Compound  Symmetry  Case  Functional  Remark  Result
Ga2Nd  No. 191  (10-10) facet  ML-r²SCAN  -  electron work function 3.0 eV
body-centered tetragonal indium metal  -  germanium dissolved at low concentration  ML-r²SCAN  -  solution enthalpy referenced to the pure solute element 0.7 eV
HfZn4FePt6  Pmm2  -  ML-r²SCAN  -  estimated energy gap 0.0 eV
C14H13N5O2S  No. 2  (001) facet  ML-r²SCAN  -  ionisation energy 5.4 eV
Ag2W2O7  P-1  -  ML-G0W0 with spin-orbit coupling  -  estimated energy gap 3.1 eV
Li2AgPSe4  No. 121  Ni_Li defect  ML-r2SCAN with HSE06 band edges  further charges may be stable  (+/0) thermodynamic transition level above the valence band edge 0.9 eV
Sn3TbSb3Se13  No. 1  -  ML-r2SCAN+rVV10  -  electron effective mass 0.5 mₑ
diamond (001) with a ScNi2Ga overlayer  -  -  ML-r2SCAN with HSE06 band edges  this method failed a lab check  electron barrier height 4.1 eV
crystalline Lu3MoC4 deposited on HfO2, interfacial oxygen 4.5 nm⁻²  -  -  ML-r²SCAN  a learned potential made the glass  work of separation W_sep without relaxation 3.7 J/m2
columbium  -  vanadium dissolved at low concentration  ML-r²SCAN  -  solution enthalpy referenced to the pure solute element 0.3 eV
a-La0.5Al0.3Hf0.2OxNy (N/(N+O) = 0.11)  -  -  ML-r2SCAN+rVV10  a learned potential made the glass  formation energy -3.4 eV/atom
Nb12Ga3SbO36  No. 8  -  ML-r²SCAN  -  enthalpy of formation -2.7 eV/atom
Al0.8125Ga0.1875N/In0.0625Al0.875Ga0.0625N on In0.25Al0.75N(0001)  -  -  ML-HSE06 + spin-orbit coupling  this method failed a lab check  valence band offset ΔE_v (positive if lower in the second layer) 0.1 eV
magnesium silicon arsenide  No. 122  As_i defect, in the growth that favours it most  ML-r2SCAN with HSE06 band edges  further charges may be stable  formation energy for E_F in the middle of the band gap 2.6 eV
β-Al0.25In0.25Ga1.5O3/β-Al0.5In0.5GaO3 on β-Al1.25Ga0.75O3(001)  -  -  an ML model of a dielectric-dependent hybrid + spin-orbit coupling  this method failed a lab check  conduction band offset ΔE_c (positive if lower in the first layer) -0.1 eV
Tl4ScIn3S8  Cc  -  ML-HSE06+D3  -  enthalpy of formation -0.8 eV/atom
Mg3Zn5LiMo3  No. 63  -  ML-r²SCAN  -  rigidity modulus 59 GPa
crystalline Ru3Zr on amorphous HfO2  -  -  ML-r²SCAN  a learned potential made the glass; this method failed a lab check  effective work function (EWF) 4.1 eV
BaB2Se6 (001)/CaZn2P2 (0001) heterojunction  -  -  ML-r2SCAN+rVV10 with HSE06 band edges  -  valence band offset ΔE_v (positive if lower in the substrate) -1.6 eV
Mn3Se  P-62c  -  ML-r2SCAN, quasi-harmonic to first order  -  mean linear thermal expansion coefficient at 300 K from r2SCAN 21 10⁻⁶/K
SrGe2O4  No. 14  -  ML-r²SCAN  -  electron effective mass 1.2 mₑ
Zn5Y2Si  No. 63  -  ML-PBEsol + spin-orbit coupling  -  ρ(300 K) 43 micro-ohm cm
Ag host with In solute at T = 600 K  -  -  ML-r²SCAN  -  GB segregation free energy -0.1 eV
Ag4Te8Pd3PtAu4  No. 4  (001) facet  ML-r²SCAN  -  surface energy σ 0.4 J/m2